# Neural-network predictions for real and hypothetical materials

Crystal, Space group, Theory, Electron polaron binding [meV]
Ga₃Sr₃N₅, "P1̄, no. 2", ML-r2SCAN meta-GGA, 51
zinc hydroxide, "P1̄, no. 2", ML-r2SCAN+rVV10 and r2SCAN, 121
SrLaSbS, R3m, ML-r2SCAN+rVV10 and r2SCAN, 25
Ac₂CaO₄, "C2/m, no. 12", ML-r2SCAN meta-GGA, 142
Ag₂GeSe₂Te, "Cmc2₁, no. 36", ML-r2SCAN+rVV10 and r2SCAN, 3
Li₆Rb₅B₁₁Se₂₂, "C2, no. 5", ML-r2SCAN meta-GGA, 72
Al₆Sr₄S₁₂Se, "I4̄3m, no. 217", ML-r2SCAN meta-GGA, 59
Bi₂TeS₂, "R3̄m, no. 166", ML-r2SCAN+rVV10 and r2SCAN, 15
C13H17FO2, C2, ML-r2SCAN+rVV10 and r2SCAN, 160
Hf₂La₂O₅Te₂, "I4/mmm, no. 139", ML-r2SCAN meta-GGA, 99
BiRhO₃, "R3̄c, no. 167", ML-r2SCAN meta-GGA, 44
BaFeAlS4, C2, ML-r2SCAN meta-GGA, 116
NiLuSb, "F4̄3m, no. 216", ML-r2SCAN meta-GGA, 6
TaTbS₄, "P2/c, no. 13", ML-r2SCAN meta-GGA, 46
Ca3Sn2O7, I4/mmm, ML-r2SCAN meta-GGA, 136
CaMoO4, I41/a, ML-r2SCAN meta-GGA, 285
InAgSiSe₄, "I4̄, no. 82", ML-r2SCAN+rVV10 and r2SCAN, 11
Sn₅B₃O₉F, "Cm, no. 8", ML-r2SCAN meta-GGA, 160
PSe₂, "C2, no. 5", ML-r2SCAN+rVV10 and r2SCAN, 12
HfAs₂O₆F₂, "P3̄m1, no. 164", ML-r2SCAN+rVV10 and r2SCAN, 167
Nb₂InYO₈, "I4̄m2, no. 119", ML-r2SCAN meta-GGA, 198
SrGe₃Te₄, "Pm, no. 6", ML-r2SCAN+rVV10 and r2SCAN, 7
yttrium nitride, "R3m, no. 160", ML-r2SCAN meta-GGA, 64
cubic nickel rhodite, -, ML-r2SCAN meta-GGA, 30
PdSiO4, I41md, ML-r2SCAN meta-GGA, 60
ReSrH₉, "Cmcm, no. 63", ML-r2SCAN meta-GGA, 133
HgY₆Si₂S₁₄, "P3, no. 143", ML-r2SCAN meta-GGA, 59
RhBO₃, "R3̄c, no. 167", ML-r2SCAN meta-GGA, 67
GaNaGe₂O₆ pyroxene, -, ML-r2SCAN meta-GGA, 117
Y6ZnSn2S14, P3, ML-r2SCAN meta-GGA, 66
MgHF₃, "P2₁/m, no. 11", ML-r2SCAN+rVV10 and r2SCAN, 281